Surrogate-model predictions

cubic AuZn(110) grown on cubic Al(100); ML-r2SCAN+rVV10; work of separation per unit area: 2.18 J/m²
RuAl(110) on LiTaO3(10−10) (lithium niobate structure); ML-r2SCAN+rVV10 (remark: this method failed a lab check: a work of adhesion's change between two substrates); interface separation energy: 1.41 J/m²
orthorhombic FeB(210) grown on cubic LuS(100); ML-r2SCAN+rVV10; work of separation per unit area: 2.05 J/m²
cubic TbTe(100) grown on monoclinic HgCdO2(11-1); ML-r2SCAN+rVV10 (remark: this method failed a lab check: work of separation); work of separation per unit area: 2.22 J/m²